Machine-learning estimates, not calculations

crystal; method; remark; work of separation [J/m²]
Pm-3m YZn(110) on Pnnm Zr2Se(100); ML-predicted r2SCAN+rVV10; -; 1.9
tetragonal Nb4N5(001)/orthorhombic Ba2ZnSb2(010) interface; ML-predicted r2SCAN+rVV10; this method failed a lab check: work of separation; 1.2
orthorhombic Pd7Se4(110)/tetragonal WSi2(101) interface; ML-predicted r2SCAN+rVV10; -; 2.5
Pm-3m ScRh3(110) on P6/mmm SrAg5(10-10); ML-predicted r2SCAN+rVV10; -; 2.6
cubic KTaO3(110)/α-Mg3Sb2(0001) interface; ML-predicted r2SCAN+rVV10; -; 1.1
tetragonal Sn(101)/orthorhombic SrZnO2(100) interface; ML-predicted r2SCAN+rVV10; this method failed a lab check: work of separation; 0.7
rock-salt NdTe(100)/orthorhombic Pd3Te2(010) interface; ML-predicted r2SCAN+rVV10; -; 1.6
hexagonal Ru(10-10)/NiAs-type RhTe(10-11) interface; ML-predicted r2SCAN+rVV10; -; 3.2
pyroxene-type BiGaO3(010)/Ruddlesden-Popper Ca3Ti2O7(110) interface; ML-predicted r2SCAN+rVV10; -; 0.7
R-3m Ti5Al2C3(0001) on Cmc21 Al4CO4(110); ML-predicted r2SCAN+rVV10; this method failed a lab check: work of separation; 1.8
cubic Si(110)/rhombohedral Bi2Te2S(0001) interface; ML-predicted r2SCAN+rVV10; -; 0.4
Pm-3n V3Si(110) on Fm-3m DyH2(111); ML-predicted r2SCAN+rVV10; -; 2.5
cubic ScPtSb(110)/tetragonal YPO4(100) interface; ML-predicted r2SCAN+rVV10; -; 1.3
interface between Pt(001) and sinoite-type Si2N2O(010); ML-predicted r2SCAN+rVV10; this method failed its lab check; 2.3
C15 YNi2(100)/tetragonal RuIn3(001) interface; ML-predicted r2SCAN+rVV10; this method failed a lab check: work of separation; 2.8
Fm-3m CaF2(110) on R-3m Bi2Te3(0001); ML-predicted r2SCAN+rVV10; -; 0.3